In place of calculations or measurements, all entries below give a machine-learned model's estimate of what the named method would yield. Some random noise has been added.

Evaluating the binding energy (energy released when two neutral defects form a neutral pair) for Fe at an interstitial site immediately neighbouring substitutional Co in germanium with surrogate HSE06 gives 1.7 eV.
The predicted neutral complex binding energy for the first-neighbour pair formed by one Ga atom in place of a host Ge atom and the Ag-on-Si substitution in SiGe, ordered as zinc blende (the real alloy is random), using surrogate HSE06, is 0.20 eV.
Evaluating the defect-pair binding energy (all species neutral, positive for attraction) for a single Zn atom replacing Ge adjacent to a single C interstitial in germanium with surrogate HSE06 gives about 1.28 eV.
The table lists the surrogate HSE06 defect-pair binding energy (all species neutral, positive for attraction) for Zn on the Si sublattice immediately neighbouring substitutional Co on the Si site in Si (Fd-3m) as 0.0 eV.
Estimated binding energy (drop in energy from two distant neutral defects to one neutral pair) for the V_Ge defect and substitutional Pt on neighbouring sites in germanium (surrogate HSE06): 1.5 eV.
For the defect binding energy (pair and separate parts all uncharged, positive means bound) of one Zr atom in an interstitial position with the Sb-on-Si substitution as its nearest neighbour in silicon, surrogate HSE06 yields about 0.32 eV.
For the Cu_i defect paired with an extra W atom between lattice sites at nearest-neighbour distance in Ge (Fd-3m), the pair binding energy (energy of the isolated neutral defects minus that of the neutral pair) at the surrogate HSE06 level of theory is 0.6 eV.
The surrogate HSE06 data give the binding energy (neutral pair relative to its separate neutral parts, positive if bound) for Mn at an interstitial site in the first coordination shell of one Mn atom in an interstitial position in SiGe, ordered as zinc blende (the real alloy is random) as 1.43 eV.
Going by surrogate HSE06, the incremental interstitial binding energy for an extra Ti atom between lattice sites trapped by a vacancy decorated with four C on adjacent substitutional sites in silicon (remark: all defects neutral) should be 4.09 eV.
System: Na at an interstitial site attached to a single ZnV defect in germanium; functional: surrogate HSE06; neutral-interstitial binding energy: 1.8 eV.
